the NdMg₂(110) (Fd-3m)/SrTiO₃(110) (Pm-3m) interface was studied in ML-r²SCAN+rVV10 (remark: this method failed a lab check), where its ideal work of separation (W_sep) equals 2.0 J/m². the Ta₂Ni(110) (I4/mcm)/TbTe(100) (Fm-3m) interface was studied in ML-r²SCAN+rVV10 (remark: this method failed a lab check), where its ideal work of separation (W_sep) equals 2.4 J/m². Pnma LaGaO3(100) on Cmcm CaAg(001) was studied in ML-r²SCAN+rVV10 (remark: this method failed a lab check), where its ideal work of separation (W_sep) equals 1.7 J/m². F-43m CdSe(110) on Fd-3m MgAl2O4(110) was studied in ML-r²SCAN+rVV10 (remark: this method failed a lab check), where its ideal work of separation (W_sep) equals 0.8 J/m². the Na₂Se(111) (Fm-3m)/BeO(11-20) (P6₃mc) interface was studied in ML-r²SCAN+rVV10 (remark: this method failed a lab check), where its ideal work of separation (W_sep) equals 0.3 J/m². Pnma Pt2Ge3(100) on Pmn21 Cu2CdGeS4(110) was studied in ML-r²SCAN+rVV10 (remark: this method failed a lab check), where its ideal work of separation (W_sep) equals 1.1 J/m². P63/mmc WS2(0001) on Pn-3m Cu2O(110) was studied in ML-r²SCAN+rVV10 (remark: this method failed a lab check), where its ideal work of separation (W_sep) equals 0.7 J/m². Within ML-r²SCAN+rVV10, the Ta(110) (Im-3m)/Pd₂Te₅(101) (I4/m) interface (remark: this method failed a lab check) is found to have an ideal work of separation (W_sep) of 3.1 J/m². Within ML-r²SCAN+rVV10, P63/mmc Tc(10-11) on R-3m GaGeTe(0001) (remark: this method failed a lab check) is found to have an ideal work of separation (W_sep) of 1.4 J/m². Within ML-r²SCAN+rVV10, Fm-3m LiF(100) on R-3c Al2O3(01-12) (remark: this method failed a lab check) is found to have an ideal work of separation (W_sep) of 1.1 J/m². Within ML-r²SCAN+rVV10, the Y₄C₅(010) (Pbam)/CuS(0001) (P6₃/mmc) interface (remark: this method failed a lab check) is found to have an ideal work of separation (W_sep) of 3.1 J/m². Within ML-r²SCAN+rVV10, the NbGa₃(001) (I4/mmm)/MoP₂(010) (Cmc2₁) interface (remark: this method failed a lab check) is found to have an ideal work of separation (W_sep) of 2.1 J/m². Within ML-r²SCAN+rVV10, the SiC(110) (F-43m)/HfO₂(210) (Pca2₁) interface (remark: this method failed a lab check) is found to have an ideal work of separation (W_sep) of 2.3 J/m². the ZrO₂(111) (Fm-3m)/ZnAs(001) (Pbca) interface was studied in ML-r²SCAN+rVV10 (remark: this method failed a lab check), where its ideal work of separation (W_sep) equals 0.6 J/m². Within ML-r²SCAN+rVV10, Fm-3m Pb(111) on P-3m1 La2O3(0001) (remark: this method failed a lab check) is found to have an ideal work of separation (W_sep) of 0.5 J/m². P43212 SiO2(001) on P-1 CaGe2O5(100) was studied in ML-r²SCAN+rVV10 (remark: this method failed a lab check), where its ideal work of separation (W_sep) equals 2.2 J/m².